Within ML-DFT-r2SCAN, amorphous SiO2/HfO2 with a mixed-oxide dipole layer (75% B, 25% Lu) (remark: a learned potential made the glass; this method failed a lab check; the HfO2 is largely crystalline) is found to have a shift in threshold voltage of -0.185 V.
The point defect La(Ba) in Ba3SbAs in No. 194 (at the allowed chemical potentials that minimize its formation energy) was studied in ML-r2SCAN+rVV10 with HSE06 band edges (remark: further charges may be stable), where its defect formation energy at mid-gap equals 0.06 eV.
Within ML-r2SCAN+rVV10, PmP2O6Br in No. 4 (remark: 4f levels left out) is found to have a predicted band gap of 5.20 eV.
Within ML-DFT-r2SCAN, AlTi6C4 in No. 51 is found to have a K0 of 183 GPa.
Yb7PbSe16 in P4/nmm was studied in ML-r2SCAN+rVV10, where its predicted band gap equals 0.00 eV.
TeSeO in No. 61 was studied in ML-r2SCAN+rVV10, where its formation energy equals -0.48 eV atom⁻¹.
Within ML-r2SCAN+rVV10, Cs2Si7TeS11 in No. 1 is found to have an electron effective mass of 2.11 m₀.
Cd5Rb2As4 in No. 63 was studied in ML-GW (G₀W₀@r2SCAN), where its predicted band gap equals 0.54 eV.
a film of crystalline TaTiN2 on amorphous SiO2 was studied in ML-DFT-r2SCAN (remark: a learned potential made the glass; this method failed a lab check), where its Φm,eff equals 4.79 eV.
Within ML-r2SCAN+rVV10, Im-3m Nb(110) on P63/mmc CuS(0001) (remark: this method failed a lab check) is found to have a work of separation of 4.15 J/m^2.
Within ML-RPBE, the (01-15) surface of Hf2TiC2 in R-3m is found to have an Ead of N using RPBE of -2.66 eV.
Within ML-r2SCAN+rVV10 with HSE06 band edges, the Bi3Se4(0001) (R-3m)/KCl(100) (Fm-3m) contact (remark: this method failed a lab check) is found to have an electron injection barrier of 4.00 eV.
Within ML-r2SCAN+rVV10, amorphous Ta35Ge32Si23Nb10 oxide (remark: a learned potential made the glass) is found to have a gravimetric density of 4.78 g/cm^3.
Within ML-r2SCAN+rVV10, V4MoS8 in P63/mmc is found to have a formation energy of -1.09 eV atom⁻¹.
Within an ML model of a dielectric-dependent hybrid+SOC, the junction between β-Ga1.5In0.5O3 and β-Ga2O3, coherently strained to (−201)-oriented β-Al0.25Ga1.75O3 (remark: this method failed a lab check) is found to have a valence-band offset (first layer minus the second layer) of 0.32 eV.
Fe2TlCsBr8 in No. 12 was studied in ML-r2SCAN+U+rVV10, where its electron effective mass equals 28 m₀.
Within ML-DFT-PBEsol, the (010) surface of Mg2Pd5Tl in Pbam is found to have a surface energy σ of 1.43 J/m^2.
Within ML-r2SCAN+rVV10, Sc2GeSe4 in No. 12 is found to have a formation energy of -1.41 eV atom⁻¹.
Within ML-r2SCAN+rVV10 with HSE06 band edges, Fddd TiSi2(111) on F-43m BeS(111)B (remark: this method failed a lab check) is found to have an electron injection barrier of 2.03 eV.
Within ML-r2SCAN with HSE06 band edges, the MnSi/c-BN(110) contact (remark: this method failed a lab check) is found to have an electron injection barrier of 2.91 eV.
VO3 in No. 182 was studied in ML-DFT-r2SCAN, where its electrical resistivity at 300 K equals 59 micro-ohm cm.
The (10-1) surface of La2RhGa in P21/m was studied in ML-RPBE, where its RPBE-calculated adsorption energy E_ads for CO equals -1.85 eV.
The (101) surface of TiTa4Ir5 in P4/mmm was studied in ML-r2SCAN+rVV10, where its E_vac − EF equals 4.52 eV.
Within ML-DFT-r2SCAN, HfGe2B4O12 in No. 2 (temperature: 300) is found to have an isotopically pure average lattice thermal conductivity at 300 K (r2SCAN, BTE) of 10.6 W/mK.